Predictions of a model fitted to DFT for possibly hypothetical materials (not first-principles results).

Formula, Functional, Remark, Work of separation [J m⁻²]
tetragonal Na₂HgO₂(001) on top of tetragonal InGaSb₂(100) [zincblende (110)], ML-r2SCAN+rVV10, this method failed a lab check, 0.23
"cubic CaTe(100) on top of cubic BaSnO₃(100), fit 2", ML-r2SCAN+rVV10, this method failed a lab check, 1.11
orthorhombic Ru₂Si(010) on top of hexagonal Y₅Ge₃(101̄0), ML-r2SCAN+rVV10, this method failed a lab check, 3.60
rhombohedral AlF₃(101̄1) on top of orthorhombic InS(101), ML-r2SCAN+rVV10, this method failed a lab check, 0.67